# Surrogate-model predictions for known or invented materials (not first-principles results)

According to ML-HSE06, Br vacancy in Cs3OBr (Pm-3m) (remark: further charges may be stable) has a transition level above valence band (0/-1) of 2.04 eV.